# A fitted model's guesses (not first-principles results)

Within ML-r²SCAN+rVV10, Pnnm ruthenium diantimonide (010) deposited on Pm3̄m nickel monoaluminide (110) (remark: this method failed a lab check) is found to have a work of separation (WoS) of 1.83 J/m^2.
P2₁/m vanadium pentoxide (001) deposited on I4̄2d zinc germanium phosphide (100) was studied in ML-r²SCAN+rVV10 (remark: this method failed a lab check), where its work of separation (WoS) equals 0.90 J/m^2.
P2₁/c bismuth oxide (010) deposited on Fd3̄m germanium (100) was studied in ML-r²SCAN+rVV10 (remark: this method failed a lab check), where its work of separation (WoS) equals 0.92 J/m^2.
Within ML-r²SCAN+rVV10, Fd3̄m YPt₂ (111) deposited on R3m molybdenum disulfide (0001) (remark: this method failed a lab check) is found to have a work of separation (WoS) of 1.53 J/m^2.
P63/mmc SrCuAs(10-10) on F-43m BeS(111)A, fit 3 was studied in ML-r²SCAN+rVV10 (remark: this method failed a lab check), where its work of separation (WoS) equals 0.84 J/m^2.
Within ML-r²SCAN+rVV10, P-3m1 Ge2As2Te5(0001) on P4/nmm LaOF(101) (remark: this method failed a lab check) is found to have a work of separation (WoS) of 0.32 J/m^2.
P-3m1 HfS2(0001) on Fm-3m VN(100) was studied in ML-r²SCAN+rVV10 (remark: this method failed a lab check), where its work of separation (WoS) equals 0.72 J/m^2.
Within ML-r²SCAN+rVV10, P63/mmc La(0001) on Pnma YScO3(100) (remark: this method failed a lab check) is found to have a work of separation (WoS) of 1.55 J/m^2.
Fddd titanium digermanide (111) deposited on Fm3̄m tantalum carbide (100) was studied in ML-r²SCAN+rVV10 (remark: this method failed a lab check), where its work of separation (WoS) equals 1.42 J/m^2.
P6/mmm NbAu₂ (101̄1) deposited on Fm3̄m cobalt (111) was studied in ML-r²SCAN+rVV10 (remark: this method failed a lab check), where its work of separation (WoS) equals 3.87 J/m^2.
Within ML-r²SCAN+rVV10, Pnma nickel germanide (101) deposited on Fdd2 Sr₃As₄ (010) (remark: this method failed a lab check) is found to have a work of separation (WoS) of 1.38 J/m^2.
Within ML-r²SCAN+rVV10, Cmcm Pd₃S (110) deposited on P6/mmm ThIr₅ (101̄0), coincidence cell 4 (remark: this method failed a lab check) is found to have a work of separation (WoS) of 3.61 J/m^2.
Within ML-r²SCAN+rVV10, I4/mmm Th₂N₂Te (102) deposited on I4/mmm Ba₂HfS₄ (110) (remark: this method failed a lab check) is found to have a work of separation (WoS) of 0.81 J/m^2.
P2₁/c hafnium oxide (101̄) deposited on Cmcm niobium monoboride (010), coincidence cell 3 was studied in ML-r²SCAN+rVV10 (remark: this method failed a lab check), where its work of separation (WoS) equals 2.70 J/m^2.
Within ML-r²SCAN+rVV10, P6₃/mmc AlTi₄N₃ (0001) deposited on P4/mmm MnGa (101) (remark: this method failed a lab check) is found to have a work of separation (WoS) of 4.14 J/m^2.
Fm3̄m cesium hydride (100) deposited on Ibam Na₃AgO₂ (001) was studied in ML-r²SCAN+rVV10 (remark: this method failed a lab check), where its work of separation (WoS) equals 0.59 J/m^2.